ML estimates for materials that may not exist.

Cu (111)–monolayer antimonene interface; ML-r²SCAN+rVV10 with HSE06 band edges (remark: this method failed a lab check); electron injection barrier 0.69 eV